{"formula": "monoclinic gallium tin sulfide Ga₄SnS₇", "sg": "Pc, no. 7", "xc": "ML-r2SCAN", "maximum phonon frequency [cm^-1]": 419}
{"formula": "orthorhombic SrAu₂GeTe₄", "sg": "I222, no. 23", "xc": "ML-r2SCAN+rVV10", "maximum phonon frequency [cm^-1]": 227}
{"formula": "orthorhombic MgCr₅InGaO₁₆", "sg": "Imma, no. 74", "xc": "ML-r2SCAN", "maximum phonon frequency [cm^-1]": 963}
{"formula": "Ag2BeSnS4", "sg": "I-42m", "xc": "ML-r2SCAN", "maximum phonon frequency [cm^-1]": 543}
{"formula": "hexagonal BiTeBr (bismuth tellurobromide)", "sg": "P6₃mc, no. 186", "xc": "ML-r2SCAN+rVV10", "maximum phonon frequency [cm^-1]": 161}
{"formula": "RbSr2TaN4", "sg": "Cc", "xc": "ML-r2SCAN", "maximum phonon frequency [cm^-1]": 977}
{"formula": "orthorhombic lutetium rhenium oxide Lu₃ReO₇", "sg": "Amm2, no. 38", "xc": "ML-r2SCAN", "maximum phonon frequency [cm^-1]": 819}
{"formula": "SrCr5O8", "sg": "P-1", "xc": "ML-r2SCAN+U", "maximum phonon frequency [cm^-1]": 714}